ML-DFT-HSE06 predicts that SrMg2NiF8(100) surface in Cmmm, no. 65 (from the bulk band edges) has a valence band maximum below the vacuum level of 8.81 eV.
ML-DFT-r2SCAN predicts that Pb3SnO5(101) surface in P21, no. 4 has a surface energy σ of 0.37 J/m².
ML-r2SCAN+rVV10 gives Ta0.78Ti0.14Ge0.08O2.39 glass (remark: a learned potential made the glass) an elastic modulus (E) of 92 GPa.
ML-DFT-r2SCAN predicts that S in Cu at 400 K has a grain-boundary segregation free energy ΔG_seg of -1.04 eV.
ML-r2SCAN+rVV10 predicts that Zr0.44Ti0.37Ta0.19O2.095 glass (remark: a learned potential made the glass) has a formation energy E_f of -3.40 eV/atom.
ML-DFT-HSE06 predicts that TiMnO3(0001) surface in R-3, no. 148 (from the bulk band edges) has a valence band maximum below the vacuum level of 5.04 eV.
ML-DFT-r2SCAN predicts that LiInTi2O6 in P1, no. 1 has an εs of 25.9.
ML-DFT-r2SCAN gives a crystalline Mo3ZnC4/amorphous ZrO2 gate stack, with 4.5 interfacial O atoms per nm² (remark: a learned potential made the glass; this method failed a lab check) an effective gate work function φm,eff of 4.19 eV.
ML-DFT-r2SCAN predicts that Ra7CaMn4Fe4O24 in R3m, no. 160 has a bulk modulus B0 of 128 GPa.
an ML model of a dielectric-dependent hybrid+SOC predicts that the AgSbO3–PbSn0.25Ti0.75O3 heterointerface, pseudomorphic on K0.5Ag0.5TaO3(001) (remark: this method failed a lab check) has a valence-band edge of the first layer above that of the second layer of -0.37 eV.
ML-r2SCAN+U predicts that K2Ni2Sn2O7(100) surface in C2/m, no. 12 has a valence band maximum below the vacuum level of 2.47 eV.
ML-DFT-r2SCAN gives La3Mn4Sn4(100) surface in Immm, no. 71 an electron work function of 3.68 eV.